Estimated by a model fitted to DFT

Formula & Method & Remark & Result \\
\hline
cubic BP(111)B with a trigonal CaMg2N2(0001) overlayer & surrogate r2SCAN+rVV10 & - & work of separation per unit area 2.73 J/m2 \\
cubic KCl(100) with a monoclinic B4C(010) overlayer & surrogate r2SCAN+rVV10 & - & work of separation per unit area 0.3 J/m2 \\
bcc Na(111) with a body-centered tetragonal In(101) overlayer & surrogate r2SCAN+rVV10 & - & work of separation per unit area 0.99 J/m2 \\
rhombohedral Ge4As2Te7(0001) with a tetragonal FePt(100) overlayer & surrogate r2SCAN+rVV10 & this method failed a lab check: work of separation & work of separation per unit area 1.74 J/m2 \\
tetragonal K2PtCl4(100) with a fcc Pt(100) overlayer & surrogate r2SCAN+rVV10 & this method failed a lab check: work of separation & work of separation per unit area 0.33 J/m2 \\
tetragonal TiSb2(101) with a fcc Al(100) overlayer & surrogate r2SCAN+rVV10 & - & work of separation per unit area 1.54 J/m2 \\
trigonal SrMg2Bi2(0001) with an A15 Nb3Te(111) overlayer & surrogate r2SCAN+rVV10 & this method failed a lab check: work of separation & work of separation per unit area 1.86 J/m2 \\
orthorhombic Sr2Nb2O7(010) with a tetragonal CuAl2(101) overlayer & surrogate r2SCAN+rVV10 & this method failed a lab check: work of separation & work of separation per unit area 1.39 J/m2 \\
Pnma HfSi(210) on P6/mmm CoSn(10-10) & surrogate r2SCAN+rVV10 & - & work of separation per unit area 2.78 J/m2 \\
antifluorite K2S(111) with an orthorhombic GeF2(101) overlayer & surrogate r2SCAN+rVV10 & - & work of separation per unit area 0.8 J/m2 \\
R-3m Bi(01-15) on P63/mmc PtSb(10-11) & surrogate r2SCAN+rVV10 & - & work of separation per unit area 1.25 J/m2 \\
P63/mmc Ti(0001) on P6/mmm HfB2(10-11) & surrogate r2SCAN+rVV10 & - & work of separation per unit area 4.76 J/m2 \\
Nb(110) on a Sb2O3(100) substrate & surrogate r2SCAN+rVV10 & this method failed a lab check: a work of adhesion's change between two substrates & interface separation energy 0.81 J/m2 \\
tetragonal CuGaS2(110) with a monoclinic ZrSe3(001) overlayer & surrogate r2SCAN+rVV10 & - & work of separation per unit area 0.39 J/m2 \\
P63/mmc Ti3Al(10-10) on Fd-3m TiW(100) [bcc (100)] & surrogate r2SCAN+rVV10 & - & work of separation per unit area 3.96 J/m2 \\
orthorhombic Cu2CdGeS4(010) with a monoclinic ZnV2O6(001) overlayer & surrogate r2SCAN+rVV10 & - & work of separation per unit area 0.27 J/m2 \\
trigonal Ge2Sb2Te5(0001) with a rutile RuO2(110) overlayer & surrogate r2SCAN+rVV10 & this method failed a lab check: work of separation & work of separation per unit area 0.54 J/m2 \\
trigonal ZrSe2(0001) with a cubic ZnS(110) overlayer & surrogate r2SCAN+rVV10 & - & work of separation per unit area 0.21 J/m2 \\
F-43m CdSe(100) on C2/c GdNbO4(110) & surrogate r2SCAN+rVV10 & - & work of separation per unit area 0.74 J/m2 \\
rock-salt InTe(100) with a fcc Rh(100) overlayer & surrogate r2SCAN+rVV10 & - & work of separation per unit area 2.71 J/m2 \\
cubic MgPd(111) with a bcc Nb(100) overlayer & surrogate r2SCAN+rVV10 & - & work of separation per unit area 3.48 J/m2 \\
chalcopyrite CaGeN2(001) with an orthorhombic YGe(001) overlayer & surrogate r2SCAN+rVV10 & this method failed a lab check: work of separation & work of separation per unit area 2.08 J/m2 \\
tetragonal HfO2(001) with a trigonal CaSb2O6(10-12) overlayer & surrogate r2SCAN+rVV10 & - & work of separation per unit area 1.63 J/m2 \\
trigonal Li2CeP2(0001) with a rhombohedral GaF3(01-12) overlayer & surrogate r2SCAN+rVV10 & - & work of separation per unit area 0.72 J/m2 \\
tetragonal TiAlN2(001) [rock salt (100)] with a cubic LaNi2(110) overlayer & surrogate r2SCAN+rVV10 & - & work of separation per unit area 2.37 J/m2 \\
hexagonal AlN(0001)A with a rhombohedral RbSmO2(0001) overlayer & surrogate r2SCAN+rVV10 & - & work of separation per unit area 0.65 J/m2 \\
α-B6O(01-12) with a hexagonal ZnO(11-20) overlayer & surrogate r2SCAN+rVV10 & - & work of separation per unit area 3.21 J/m2 \\
P4/mbm V3B2(201) on P63/mmc AuSn(10-10) & surrogate r2SCAN+rVV10 & - & work of separation per unit area 2.58 J/m2 \\
P63/mmc Hf(10-10) on Pm-3m HoTl(100) & surrogate r2SCAN+rVV10 & - & work of separation per unit area 2.94 J/m2 \\
orthorhombic YGe(001) with a Heusler Co2FeGa(111) overlayer & surrogate r2SCAN+rVV10 & - & work of separation per unit area 3.15 J/m2 \\
Pm-3m CsPbBr3(100) on P-3m1 TiS2(0001) & surrogate r2SCAN+rVV10 & - & work of separation per unit area 0.35 J/m2 \\
hexagonal Zr5Si3(10-10) with a cubic Nb3Sn(100) overlayer & surrogate r2SCAN+rVV10 & - & work of separation per unit area 3.68 J/m2 \\